All values below are estimates from a machine-learned model of what the named method would give, not calculations or measurements. Some random noise has been added.

Note on an interface between Sc₃In and Si(110) containing substitutional P (remark: an idealized interface): interface segregation energy (lowest-energy interface site minus semiconductor bulk site) with ML-predicted r²SCAN is -1.10 eV.
For Ga on Ge's site next to interstitial Al in rutile GeO2 (P42/mnm), ML-predicted HSE gives the binding energy (positive if they attract) (between neutral defects) as 4.1 eV.
The ML-predicted r²SCAN result for the relaxed separation energy per unit area of an overlayer of Al(111) on HfSi₂(101) with 9.4 atoms of F per square nanometre at the buried interface (remark: not checked against measurements) is about 0.9 J m-2.
Entry for the (Hf_Si + Sc_i) complex in zincblende SiGe (an ordered alloy): ML-predicted HSE binding energy (positive if they attract) (between neutral defects) = about 1.8 eV.
With the ML-predicted r²SCAN functional, the best-site segregation energy (interface minus semiconductor interior) for substitutional As in the interfacial region of Tl/Si(100) (remark: an idealized interface) works out to -0.8 eV.
The short answer is that the ML-predicted r²SCAN segregation energy (final minus initial energy as the dopant leaves the semiconductor interior for the best interface site) for the Ta interstitial at the Re (hcp)/Ge(110) interface (remark: an idealized interface) is -3.2 eV.
ML-predicted r²SCAN+rVV10 predicts the work of separation (relaxed, with the impurity staying on whichever surface gives the lower energy) for the Al(111)/VB(101) interface with Al at 2.2 atoms per nm² (remark: this method has passed no lab check, and failed one on pairs that react) to be about 3.0 J m-2.
Based on ML-predicted HSE, the E<sub>b</sub> (> 0 is attractive) for neutral pair from neutral constituents for the Pd-Te pair (Pd<sub>i</sub>–Te<sub>Si</sub>) in Si is estimated at 0.4 eV.
The ML-predicted HSE value of the binding energy of the complex (positive = bound) for neutral pair from neutral constituents for C on Si's site next to interstitial Cr in diamond cubic Si (Fd-3m) is 0.23 eV.
Note on Pt in an interstitial position neighboring Nb replacing Si in 4H-SiC (P63mc, #186): binding energy (positive if they attract) (between neutral defects) with ML-predicted HSE is about 1.2 eV.
